Values estimated by a neural network for materials that may not exist.

Formula & Functional & Remark & Valence band discontinuity ΔE$_{v}$ (positive if higher in Hg$_{0.5625}$Zn$_{0.4375}$S$_{0.5}$Se$_{0.5}$) [eV] \\
\hline
Hg$_{0.5625}$Zn$_{0.4375}$S$_{0.5}$Se$_{0.5}$–Ga$_{0.4375}$Al$_{0.5625}$As heterointerface on GaAs(110) & ML-HSE06+SOC & this method failed a lab check & -0.30 \\